Surrogate-model predictions

| Crystal | Symmetry | System | Method | Remark | Result |
|---|---|---|---|---|---|
| diamond-cubic Ge | Fd-3m | interstitial K next to interstitial Li | ML-predicted DFT-HSE06 | - | association energy (K(i)⁺ + Li(i)⁺ → (K(i)–Li(i))²⁺, energy released on pairing) -0.16 eV |
| rutile SnO2 | P42/mnm | Sr on Sn's site next to Ti on Sn's site | ML-DFT-HSE06 | - | association energy (Sr(Sn)⁻ + Ti(Sn)⁰ → (Sr(Sn)–Ti(Sn))⁻, energy released on pairing) 0.76 eV |
| hexagonal La2O3 | - | Zn–N complex (Zn(La)–N(O)) | estimated DFT-HSE06 | shallow levels aren't counted | E(+/2+) - E_VBM 2.13 eV |
| InGaZnO4 | P2/m, no. 10 | Na–Cd complex (Na(In)–Cd(Ga)), ordered mixed crystal | estimated DFT-HSE06 | - | association energy (neutral defects, energy released on pairing) 0.41 eV |
| corundum (Al2O3) | - | F–Zr complex (F(i)–Zr(Al)) | estimated DFT-HSE06 | - | association energy (EF at midgap, energy released on pairing) 1.2 eV |
| α-quartz SiO2 | P3221 | P on O's site next to interstitial O | ML-estimated DFT-HSE06 | shallow levels aren't counted | E_CBM - E(3−/−) 1.27 eV |
| bixbyite In2O3 | Ia-3, no. 206 | C–Si complex (C(i)–Si(In)) | surrogate DFT-HSE06 | - | association energy (Si(In)⁺ + C(i)⁰ → (Si(In)–C(i))⁺, energy released on pairing) 1.61 eV |
| SiC | F-43m | O migration by the vacancy mechanism, 3C, on Si's site, paired with a vacancy of Si, charge 0 | ML-predicted DFT-HSE06 | - | migration barrier 7.54 eV |
| wurtzite AlN | P63mc | Fe on Al's site next to Zn on Al's site | ML-estimated DFT-HSE06 | - | association energy (Fe(Al)⁰ + Zn(Al)⁻ → (Fe(Al)–Zn(Al))⁻, energy released on pairing) 0.09 eV |
| HfZrO4 | Pc | vacancy of Hf next to interstitial Cu, an ordered alloy | ML-DFT-HSE06 | - | association energy (EF at the CBM, energy released on pairing) 1.06 eV |
| zinc-blende ZnTe | F-43m, no. 216 | diffusion of the Sc(Zn)-V(Zn) complex, -1 charge state | ML-estimated DFT-r2SCAN | - | migration barrier 1.33 eV |
| wurtzite GaN | P63mc | As on N's site next to Sr on Ga's site | surrogate DFT-HSE06 | - | association energy (As(N)⁺ + Sr(Ga)⁺ + 2 h⁺ → (As(N)–Sr(Ga))⁴⁺, energy released on pairing) 1.42 eV |
| wurtzite ZnO | - | Zn–Al complex (Zn(i)–Al(Zn)) | ML-predicted DFT-HSE06 | - | association energy (EF at the VBM, energy released on pairing) -1.08 eV |
| AlAs | F-43m | C migration by the vacancy mechanism, zinc-blende, on As's site, paired with a vacancy of As, charge 0 | ML-predicted DFT-r2SCAN | - | migration barrier 2.61 eV |
| fluorite-type CaF2 | Fm-3m, no. 225 | interstitial Ga (Ga(i)) diffusion, +1 charge state | ML-estimated DFT-r2SCAN | - | migration barrier 1.15 eV |
| β-Si3N4 | - | C–Mg complex (C(i)–Mg(Si)) | ML-DFT-HSE06 | shallow levels aren't counted | E(+/2+) - E_VBM 0.2 eV |